Output of a DFT surrogate for real and hypothetical materials (not calculations).

Calculations on Cmcm La3TaO7(110) on P21/c TaON(100) with ML-r2SCAN+rVV10 with HSE06 band edges yield a valence-band offset (La$_{3}$TaO$_{7}$ minus TaON) of 0.32 eV. With ML-r2SCAN+rVV10 with HSE06 band edges, we obtain for Fm-3m PbS(110) on Pm-3m TlBr(110) a valence-band offset (PbS minus TlBr) of 1.20 eV. Calculations on Fm-3m K2O(111) on Fd-3m ZnGa2O4(111), fit 3 with ML-r2SCAN+rVV10 with HSE06 band edges yield a valence-band offset (K$_{2}$O minus ZnGa$_{2}$O$_{4}$) of 1.06 eV. Calculations on cubic PbS(100) on monoclinic BiVO$_{4}$(010) with ML-r2SCAN+rVV10 with HSE06 band edges yield a valence-band offset (PbS minus BiVO$_{4}$) of 2.69 eV. With ML-r2SCAN+rVV10 with HSE06 band edges, we obtain for hexagonal InGaO$_{3}$(11$\bar{2}$0) on cubic Mg$_{2}$Sn(110), coincidence cell 2 a valence-band offset (InGaO$_{3}$ minus Mg$_{2}$Sn) of -3.66 eV. With ML-r2SCAN+rVV10 with HSE06 band edges, we obtain for orthorhombic AlGaN$_{2}$(100) [wurtzite (11-20)] on orthorhombic GeSe(100) a valence-band offset (AlGaN$_{2}$ minus GeSe) of -1.70 eV. Calculations on trigonal Ge$_{3}$N$_{4}$(10$\bar{1}$0) on tetragonal Ba$_{2}$ZnN$_{2}$(110) with ML-r2SCAN+rVV10 with HSE06 band edges yield a valence-band offset (Ge$_{3}$N$_{4}$ minus Ba$_{2}$ZnN$_{2}$) of -1.12 eV. With ML-r2SCAN+rVV10 with HSE06 band edges, we obtain for orthorhombic SrV$_{2}$O$_{6}$(100) on hexagonal Si$_{3}$N$_{4}$(0001) a valence-band offset (SrV$_{2}$O$_{6}$ minus Si$_{3}$N$_{4}$) of -2.90 eV.